Predictions of a model fitted to DFT (not calculations).

Compound, Symmetry, Theory, 633 nm reflectance [%]
Ca6Mg2Cd, No. 136, ML-DFT-r2SCAN, 79
BaAuGa3, No. 107, ML-DFT-r2SCAN, 65
CuNi2Pt2Rh, No. 175, ML-DFT-r2SCAN, 71
Mn5Ga5Fe14, No. 221, ML-DFT-r2SCAN, 56
U6GaSiB8, No. 225, ML-DFT-r2SCAN, 56
BaTa8H8, No. 141, ML-DFT-r2SCAN, 50
La2Pd5Cu4, Fmmm, ML-DFT-r2SCAN, 57
Mn5Au2, C2/m, ML-DFT-r2SCAN, 51